Surrogate-model predictions

At the estimated r2SCAN+rVV10 level, cubic NaCl(110) covered by tetragonal ZnCN2(110) shows an interface separation energy of 0.5 J m⁻². According to estimated r2SCAN+rVV10, tetragonal Zr5Te4(110) covered by hexagonal NbSe2(0001) has an interface separation energy of 1 J m⁻².